{"compound": "a-ZnSi (atomic ratio Zn:Si = 51:49)", "method": "ML-r²SCAN with HSE06's shift", "remark": "a learned potential made the glass; this method failed a lab check", "estimated Tauc band gap [eV]": 1.49}
{"compound": "barium ruthenium nitride (Ba2RuN4)", "space_group": "Pnma", "system": "substitutional O on the N site", "method": "ML-hybrid DFT (HSE06)", "remark": "further charges may be stable", "trap level Et − Ev (0/+) [eV]": 1.51}
{"compound": "Hf6OI2", "space_group": "P-31m", "method": "ML-DFT (r2SCAN)", "electrical resistivity at 300 K [uOhm cm]": 103}
{"compound": "double perovskite La2MgTiO6", "system": "(100) surface", "method": "an ML model of the study of adsorption in HSE06+D4 (starting from r²SCAN's structures)", "adsorption energy of hydrogen from HSE06 with the D4 dispersion correction [eV]": 0.19}
{"compound": "LuAg6O8Cl", "space_group": "Fm-3m", "method": "ML-DFT (r2SCAN)", "bulk modulus B [GPa]": 125}
{"compound": "SnBiAs2", "space_group": "R-3m", "method": "ML-r²SCAN+rVV10", "formation energy per atom [eV per atom]": 0.01}
{"compound": "strontium tin oxide (SrSnO3)", "space_group": "R-3c", "system": "(02-21) surface", "method": "ML-DFT (r2SCAN)", "E_surf [J m⁻²]": 1.47}
{"compound": "intermetallic Y3Ni2Ag3", "space_group": "I-42d", "system": "(106) surface", "method": "ML-DFT (r2SCAN)", "workfunction [eV]": 3.43}
{"compound": "Ti6ZnBi2", "space_group": "P-62m", "method": "ML-DFT (r2SCAN)", "shear elastic modulus [GPa]": 54}
{"compound": "lanthanum cobalt oxide (LaCoO3)", "space_group": "Pnma", "method": "ML-DFT (r2SCAN)", "static dielectric constant": 28.9}
{"compound": "γ-GeSi2N4", "method": "ML-DFT (r2SCAN)", "conduction-band effective mass [m_0]": 0.41}
{"compound": "sodium iron nitride (Na3FeN2)", "space_group": "Ibam", "system": "(121) surface", "method": "ML-DFT (r2SCAN)", "VBM depth below vacuum [eV]": 1.80}
{"compound": "Ta2Fe3Tc3H4", "space_group": "Fd-3m", "method": "ML-DFT (r2SCAN)", "shear elastic modulus [GPa]": 93}
{"compound": "CaMg(MoO4)2", "space_group": "P-1", "method": "ML-hybrid DFT (HSE06)", "high-frequency dielectric constant ε∞": 3.29}
{"compound": "interface of Ge1−xSnx (x = 0.0625) with Al0.125Ga0.875As0.25P0.5Sb0.25, (001) orientation, at the in-plane lattice constant of Si0.75Ge0.25", "method": "ML-HSE06 + spin-orbit coupling", "remark": "this method failed a lab check", "conduction band step from Ge0.9375Sn0.0625 to Al0.125Ga0.875As0.25P0.5Sb0.25 [eV]": 0.16}
{"compound": "intermetallic W31Zn", "space_group": "Fm-3m", "system": "(111) surface", "method": "ML-DFT (r2SCAN)", "E_surf [J m⁻²]": 3.63}
{"compound": "copper magnesium oxide (CuMg15O16)", "space_group": "Cm", "system": "(001) surface", "method": "ML-DFT (r2SCAN)", "E_surf [J m⁻²]": 1.08}
{"compound": "LaI2Cl", "space_group": "Cmc2_1", "system": "temperature: 300", "method": "ML-r²SCAN+rVV10", "mean κ_lat at 300 K with no phonon–isotope scattering (r2SCAN phonon BTE) [W/m·K]": 1.40}
{"compound": "ZnCuHg10At4Ir2", "space_group": "P1", "method": "ML-hybrid DFT (HSE06)", "estimated band gap Eg [eV]": 0.00}
{"compound": "intermetallic MgPtAuZn", "space_group": "Pmmm", "method": "ML-DFT (r2SCAN)", "formation energy per atom [eV per atom]": -0.58}
{"compound": "C9H11Cl3N2O3", "space_group": "P3m1", "system": "O vacancy", "method": "ML-hybrid DFT (HSE06)", "remark": "further charges may be stable", "trap level Et − Ev (0/+) [eV]": 0.59}
{"compound": "BaSO4", "space_group": "I-4", "system": "(101) surface", "method": "ML-DFT (r2SCAN)", "VBM depth below vacuum [eV]": 5.72}
{"compound": "orthorhombic SrSi6N8(010)/hexagonal Si3N4(10-10) heterostructure", "method": "ML-r²SCAN+rVV10 with HSE06 band edges", "valence band step from Si3N4 to SrSi6N8 [eV]": 0.36}
{"compound": "monolayer PdSe2 on Ir(110)", "method": "ML-r²SCAN+rVV10 with HSE06 band edges", "remark": "this method failed a lab check", "barrier height ΦBn [eV]": 1.04}